a-Sn₀.₄₇In₀.₄₇Ga₀.₀₆O₁.₇₃₅ was studied in ML-r2SCAN+rVV10 (remark: a learned potential made the glass), where its formation energy equals -1.78 eV/atom. Within ML-r2SCANh, Na6Zn4SiAg2Ge3O16 in P-1 is found to have an estimated band gap of 2.79 eV. Au migration by the vacancy mechanism in Au3Sn4 in P-3m1 (path: the easiest) was studied in ML-r2SCAN on a learned potential's paths, where its migration energy ΔEm equals 0.71 eV. Within ML-HSE06, magnesium nickel oxide (Mg₇NiO₈) in P4/mmm is found to have a high-frequency relative permittivity of 3.24. Within ML-r2SCAN+rVV10 with HSE06 band edges, W(100)/1L Bi₂Te₃ (remark: this method failed a lab check) is found to have a Schottky barrier height for electrons of -0.59 eV. CrUTiO6 in P312 was studied in ML-r2SCANh, where its high-frequency relative permittivity equals 5.54. MgLa on SiGe(110) was studied in ML-r2SCAN with HSE06 band edges (remark: this method failed a lab check), where its Schottky barrier height for electrons equals 0.67 eV. Within ML-r2SCAN, the (012) surface of calcium rhodium germanide (Ca₃Rh₂Ge₂) in Pbcm is found to have a work function of 2.93 eV. a-In₂O₃-ZnO-SnO₂-Al₂O₃ (28.5 mol% In₂O₃, 27.8 mol% SnO₂ and 10.4 mol% Al₂O₃, balance ZnO) was studied in ML-r2SCAN+rVV10 (remark: a learned potential made the glass), where its ρ equals 6.10 g cm⁻³. Pt₃Ge(101) on CaPdF₆(011̄2) was studied in ML-r2SCAN+rVV10 with HSE06 band edges (remark: this method failed a lab check), where its Schottky barrier height for electrons equals 0.78 eV. Within ML-r2SCAN+rVV10, KLaSiTe4 in P21 (remark: without LO-TO splitting) is found to have a highest Γ-point phonon frequency of 377 cm⁻¹. Within ML-r2SCAN, lanthanum aluminum carbide (La₂Al₂C₃) in C2/m is found to have a ħω_p of 1.58 eV.